crystal; space group; method; cohesive energy with spin-orbit coupling [eV/atom]
Ca₂IrAg; P4/mmm; ML-DFT-r2SCAN; 3.65
Ag₃WTe₄; P-43m; ML-DFT-r2SCAN; 3.05
RbYbBr₃; Pnma; ML-r²SCAN+rVV10; 3.54
Ni2O3; Pmn21; ML-DFT-r2SCAN; 4.52